Estimated by a model fitted to DFT

According to estimated r²SCAN+rVV10, P-3m1 Ni2In3(10-10)/Fm-3m YB12(111) has an ideal work of separation (W_sep) of 3.42 J/m².
At the estimated r²SCAN+rVV10 level, Pnma Co2Si(100) on Pnma Rb2ZnCl4(001) (remark: this method failed a lab check: work of separation) shows an ideal work of separation (W_sep) of 0.67 J/m².
At the estimated r²SCAN+rVV10 level, Pbcn Mo2C(101) on I4/mmm Pr2O2Te(101) (remark: this method failed a lab check: work of separation) shows an ideal work of separation (W_sep) of 1.81 J/m².
At the estimated r²SCAN+rVV10 level, Cd(0001) bonded to MgB-terminated aluminium diboride-type MgB2(10−14) (remark: this method has passed no lab check, and failed one on pairs that react) shows a separation work of 1.38 J/m².
According to estimated r²SCAN+rVV10, P6_3/mmc Tm(0001)/Fm-3m PtIn2(111) has an ideal work of separation (W_sep) of 2.81 J/m².
At the estimated r²SCAN+rVV10 level, P21/c Ba2Bi2O5(10-1) on Fm-3m LiI(111) shows an ideal work of separation (W_sep) of 0.78 J/m².
At the estimated r²SCAN+rVV10 level, P6/mmm TiB2(10-12) on Pm-3m ScPt3(100) shows an ideal work of separation (W_sep) of 4.65 J/m².
At the estimated r²SCAN+rVV10 level, R-3m CuCrO2(1-102)/Fm-3m BaF2(110) shows an ideal work of separation (W_sep) of 0.83 J/m².
At the estimated r²SCAN+rVV10 level, Fm-3m PbS(100)/Fm-3m ZrO2(111) shows an ideal work of separation (W_sep) of 0.57 J/m².
At the estimated r²SCAN+rVV10 level, Pm-3m TlCl(100)/Pnma MoO3(100) shows an ideal work of separation (W_sep) of 0.25 J/m².
At the estimated r²SCAN+rVV10 level, Fm-3m Mg2Sn(110) on Pnma GdScO3(001) shows an ideal work of separation (W_sep) of 1.28 J/m².
At the estimated r²SCAN+rVV10 level, P-3m1 SrMg2N2(0001)/R-3 ScCl3(0001) shows an ideal work of separation (W_sep) of 0.32 J/m².
At the estimated r²SCAN+rVV10 level, Fm-3m Rh(111)/P4/nmm SrHBr(001) (remark: this method failed a lab check: work of separation) shows an ideal work of separation (W_sep) of 0.52 J/m².
According to estimated r²SCAN+rVV10, Pm-3n Nb3Te(110) on P63/mmc Pt2B(0001) has an ideal work of separation (W_sep) of 4.69 J/m².
At the estimated r²SCAN+rVV10 level, Fddd Sc2S3(001)/I4/mcm Ba3SiO5(112) shows an ideal work of separation (W_sep) of 1.57 J/m².
At the estimated r²SCAN+rVV10 level, C2/m CuAl(001)/I4/mmm Ba2ZrO4(001) (remark: this method failed a lab check: work of separation) shows an ideal work of separation (W_sep) of 1.43 J/m².
According to estimated r²SCAN+rVV10, R-3m PdCoO2(01-15) on Pm-3m ZrIr3(111) has an ideal work of separation (W_sep) of 3.04 J/m².
At the estimated r²SCAN+rVV10 level, Re(0001) on Na2O(110) (antifluorite structure) (remark: this method failed a lab check: a work of adhesion's change between two substrates) shows a separation work of 1.23 J/m².
According to estimated r²SCAN+rVV10, Im-3m Ra(100)/Pnma Co2Si(100) has an ideal work of separation (W_sep) of 1.91 J/m².
At the estimated r²SCAN+rVV10 level, P6/mmm ThNi2(10-11)/C2/c Ta6S(001) shows an ideal work of separation (W_sep) of 3.84 J/m².
At the estimated r²SCAN+rVV10 level, Pm-3n Mo3Si(110) on F-43m ErNiSb(110) (remark: this method failed a lab check: work of separation) shows an ideal work of separation (W_sep) of 3.08 J/m².
At the estimated r²SCAN+rVV10 level, Im-3m Na(110) on Fd-3m YNi2(111) shows an ideal work of separation (W_sep) of 1.22 J/m².
At the estimated r²SCAN+rVV10 level, Pbca PdS2(001)/I-4 Cu2ZnSnS4(001) shows an ideal work of separation (W_sep) of 0.55 J/m².
At the estimated r²SCAN+rVV10 level, Cmcm NiB(010)/P4/mmm NbIr(110) shows an ideal work of separation (W_sep) of 4.31 J/m².